Neural-network predictions for known or invented materials.

* Ca₁₂ZrGa₃Co₆P₅ (C2/m, no. 12): ML-r2SCAN meta-GGA longitudinal speed of sound 5.07 km/s
* Pd₆Ag₃Te (P2₁/m, no. 11): ML-r2SCAN meta-GGA longitudinal speed of sound 4.00 km/s
* Bi₂SeF₄ (P4₂/mnm, no. 136): ML-r2SCAN meta-GGA longitudinal speed of sound 4.00 km/s
* ordered Na₄.₅Li₁.₅TeO₆ (R3̄, no. 148): ML-r2SCAN meta-GGA longitudinal speed of sound 5.81 km/s
* Sr₃Ni₂ (P3̄m1, no. 164): ML-r2SCAN meta-GGA longitudinal speed of sound 2.97 km/s
* Ba3Ti4Al6Ni2 (Pmm2): ML-r2SCAN meta-GGA longitudinal speed of sound 4.77 km/s
* ordered Sr₀.₂₅Ca₀.₇₅Sn₂P₂ (P3̄m1, no. 164): ML-r²SCAN+rVV10 longitudinal speed of sound 4.49 km/s
* AgMo₂O₂(PO₄)(P₂O₇) (P2₁/c, no. 14): ML-r²SCAN+U longitudinal speed of sound 4.93 km/s